Estimates, from a fitted model

# ML-estimated enthalpy of formation [eV/atom]
intermetallic InOs | 0.17
strontium praseodymium platinum oxide (SrPr2PtO6) | -2.76
thallium yttrium bromide (Tl3Y2Br9) | -1.63
scandium selenide (Sc2Se3) | -1.91
KEr3O3F4 | -3.96
aluminum silver selenide (AlAg3Se3) [C2/m, no. 12] | -0.47
platinum bromide (PtBr2) | -0.32
RbBrCl2 | -1.22
Rb8CrSi3F23 | -3.29
AuI2Cl13 | -0.32
aluminum copper selenide (AlCu2Se2) | -0.57
cesium aluminum nitride (Cs3AlN2) | -0.44
platinum iodide (PtI2) | -0.16
CdHBr | -0.50
Be2Si4Ge3 | 0.01
intermetallic Ti2Nb | -0.03